# Approximate values from a learned model for materials that may not exist (not simulated directly)

When tetragonal Mg2BaZnS4 in I-42m, tetragonal is calculated with ML-DD-r2SCANH with spin-orbit coupling, the predicted VBM–CBM gap is 4.28 eV.
When orthorhombic germanium carbide in Ima2, orthorhombic is calculated with ML-HSE06 hybrid DFT, the predicted VBM–CBM gap is 2.52 eV.
When monoclinic Ag3Sc3ZrS8 in C2/m, monoclinic is calculated with ML-HSE06 hybrid DFT, the predicted VBM–CBM gap is 1.89 eV.
When triclinic C9H13NO3 in P-1, triclinic is calculated with ML-HSE06 hybrid DFT, the predicted VBM–CBM gap is 4.48 eV.